Machine-learning estimates, not calculations

- Li(110) on a scheelite-type LiYF4(101) substrate: surrogate r2SCAN+rVV10 (remark: this method failed a lab check: a work of adhesion's change between two substrates) ideal work of separation 0.73 J m⁻²
- LaCu2(0001) deposited on LuS(100): surrogate r2SCAN+rVV10 ideal work of separation 1.81 J m⁻²
- hexagonal Co(0001) deposited on CuPN2(110): surrogate r2SCAN+rVV10 (remark: this method failed a lab check: work of separation) ideal work of separation 2.46 J m⁻²
- Mo5Si3(101) deposited on IrF3(01-12): surrogate r2SCAN+rVV10 (remark: this method failed a lab check: work of separation) ideal work of separation 2.93 J m⁻²
- Lu(0001) deposited on Sr3SnO(100): surrogate r2SCAN+rVV10 ideal work of separation 1.68 J m⁻²
- Pd(111) deposited on InGaO3(0001): surrogate r2SCAN+rVV10 (remark: this method failed a lab check: work of separation) ideal work of separation 1.19 J m⁻²
- Y3Ge5(010) deposited on Bi2Te2Se(0001): surrogate r2SCAN+rVV10 (remark: this method failed a lab check: work of separation) ideal work of separation 0.6 J m⁻²
- Ba(110) on a molybdenum disilicide-type WSi2(001) substrate: surrogate r2SCAN+rVV10 (remark: this method has passed no lab check, and failed one on pairs that react) ideal work of separation 2.32 J m⁻²
- MoN(11-20) deposited on ZrS3(001): surrogate r2SCAN+rVV10 (remark: this method failed a lab check: work of separation) ideal work of separation 1.21 J m⁻²
- Cr3C2(001) deposited on TiSi2(001) [Cmcm]: surrogate r2SCAN+rVV10 ideal work of separation 4.05 J m⁻²
- Ni(111) on a rhombohedral trifluoride-type AlF3(10−10) substrate: surrogate r2SCAN+rVV10 (remark: this method failed a lab check: a work of adhesion's change between two substrates) ideal work of separation 0.75 J m⁻²
- Fm-3m ScSe(100) on I41/amd TiO2(112): surrogate r2SCAN+rVV10 (remark: this method failed a lab check: work of separation) ideal work of separation 1.59 J m⁻²
- PtIn2(111) deposited on La2O2S(0001): surrogate r2SCAN+rVV10 (remark: this method failed a lab check: work of separation) ideal work of separation 0.65 J m⁻²
- SiO2(101) [P41212] deposited on CaBr2(110): surrogate r2SCAN+rVV10 ideal work of separation 1.65 J m⁻²
- Ni(001) on a Zr-terminated orthorhombic perovskite-type SrZrO3(010) substrate: surrogate r2SCAN+rVV10 (remark: this method failed a lab check: a work of adhesion's change between two substrates) ideal work of separation 1.75 J m⁻²
- ZrB12(111) deposited on LaB6(111): surrogate r2SCAN+rVV10 ideal work of separation 3.68 J m⁻²